# Output of a DFT surrogate for known or invented materials (not simulated directly)

We ran ML-r2SCAN+D3 on a-Hf₁₉Ge₇Si₂₉Se₄₅ (at.%) (remark: a learned potential made the glass) and found that its ΔEf is -0.60 eV per atom.
We ran ML-HSE06 on Ta₃O₆N (#9) and found that its predicted energy band gap is 3.40 eV.
When the tetragonal ZnSnAs₂(100)/tetragonal CuInTe₂(001) interface is calculated with ML-r2SCAN+rVV10 (remark: this method failed a lab check), the work of interfacial separation is 1.25 J/m².
When a strontium atom occupying a cesium lattice site in CsNaTe (#129) is calculated with ML-r2SCAN+rVV10 with HSE06 band edges (remark: further charges may be stable), the (+/0) level relative to the valence band maximum is 2.84 eV.
We ran ML-r²SCAN on a-Al₀.₄₆Si₀.₃₃Y₀.₁₅Ta₀.₀₆O₁.₂₅₅N₀.₃₁₄ (remark: a learned potential made the glass) and found that its predicted band gap Eg including band-tail states is 3.47 eV.
We ran ML-r²SCAN on Ta₃Mn₄Al (#123) and found that its shear modulus of elasticity is 102 GPa.
When the (100) MgBe₂Se₃ surface (#36) is calculated with ML-r2SCAN+rVV10, the ionisation energy is 6.65 eV.
When a-Ge₀.₇₉Y₀.₂₁O₁.₀₉N₀.₅₃₇ is calculated with an ML model of a learned potential, the mass per unit volume is 4.30 g/cc.
When the (331) Rb₂ZnF₆ surface (#225) is calculated with ML-r²SCAN, the surface formation energy is 0.18 J/m².
We ran ML-r²SCAN on FeCoAl₁₂ (#38) and found that its predicted energy band gap is 0.00 eV.
When 4H-SiC(000-1) covered by PdSn₃ is calculated with ML-r2SCAN with HSE06 band edges (remark: this method failed a lab check), the electron barrier height is 2.43 eV.
We ran ML-HSE06 + spin-orbit coupling on GaAs0.0625Sb0.9375/In0.5Al0.5As0.875Sb0.125 on GaSb(001) (remark: this method failed a lab check) and found that its valence band offset ΔEv (positive if lower in In₀.₅Al₀.₅As₀.₈₇₅Sb₀.₁₂₅) is 0.58 eV.
We ran ML-r2SCAN+rVV10 on Bi(0001) on Ti-ended Ti2GaC(0001) (211 MAX structure) (remark: this method failed a lab check) and found that its work of separation (WoS) is 1.96 J/m².
We ran ML-r2SCAN+U on Sr₃CuRu₂O₉ (#164) and found that its effective mass (holes) is 2.78 m_0.
We ran ML-r2SCAN+rVV10 on the (0001) Bi₄GeSe₇ surface (#164) and found that its ionisation energy is 5.91 eV.
When the junction between InGaAs (87.5% In) and In₀.₅Al₀.₅As₀.₈₇₅P₀.₁₂₅ on a (001) GaAs substrate is calculated with ML-HSE06 + spin-orbit coupling (remark: this method failed a lab check), the valence band offset ΔEv (positive if lower in In₀.₅Al₀.₅As₀.₈₇₅P₀.₁₂₅) is 0.46 eV.
When W(110) on MoB₂(10−14) is calculated with ML-r2SCAN+rVV10 (remark: this method failed a lab check), the work of separation (WoS) is 4.76 J/m².
When Sc₆ZnTeMo₃O₂₂ (#186) is calculated with ML-r²SCAN, the electronic dielectric constant is 4.46.
When O-terminated diamond(001) covered by TaPt₂ is calculated with ML-r2SCAN with HSE06 band edges (remark: this method failed a lab check), the electron barrier height is 3.19 eV.
We ran ML-r2SCAN+rVV10 on amorphous Hf38Al28Cr20Si14 oxide (remark: a learned potential made the glass) and found that its modulus of elasticity in tension is 113 GPa.
When the junction between Ge and Al₀.₅Ga₀.₅As₀.₆₈₇₅Sb₀.₃₁₂₅ on a (001) Si₀.₂₅Ge₀.₇₅ substrate is calculated with ML-HSE06 + spin-orbit coupling (remark: this method failed a lab check), the conduction band offset ΔEc (positive if lower in Ge) is 0.14 eV.
We ran ML-r2SCAN with hybrid band edges on a film of a-Sc₀.₇Si₀.₃O₁.₆₅ on InGaSb₂ (remark: a learned potential made the glass; this method failed a lab check) and found that its electron tunneling barrier is 3.39 eV.
We ran ML-HSE06 on GeNb₂O₅ (#2) and found that its electronic dielectric constant is 7.14.
We ran ML-r²SCAN on RbNa2B6O10Cl (P212121) (remark: without LO-TO splitting) and found that its maximum zone-center phonon frequency (no LO-TO splitting) is 1506 cm-1.
We ran ML-r2SCANh on PbPoO₃ (#9) (remark: without LO-TO splitting) and found that its maximum zone-center phonon frequency (no LO-TO splitting) is 665 cm-1.
When N-terminated diamond(111) covered by TiZn₃ is calculated with ML-r2SCAN with HSE06 band edges (remark: this method failed a lab check), the electron barrier height is 0.95 eV.
When LaZn5Ni7 (Imm2) is calculated with ML-r²SCAN, the predicted energy band gap is 0.00 eV.
When Li₁₂YMg₂Sb₅ (#23) is calculated with ML-r2SCAN+rVV10, the shear modulus of elasticity is 29.5 GPa.
We ran ML-r²SCAN on 4H-SiC(0001) covered by Mo₃Si and found that its specific interfacial energy is 2.24 J/m².
When a bilayer of TaPtTe₃ is calculated with ML-r2SCAN+rVV10 (remark: this method failed a lab check), the interlayer separation energy is 0.365 J/m².
When C2/c YNbO4(22-1) on C2/m In2Ge2O7(010) is calculated with ML-r2SCAN+rVV10 with HSE06 band edges, the valence band offset ΔEv (positive if lower in In₂Ge₂O₇) is 0.34 eV.
We ran ML-HSE06 on Hf₁₂H₇Cl₄NO₂S (#2) and found that its predicted energy band gap is 0.00 eV.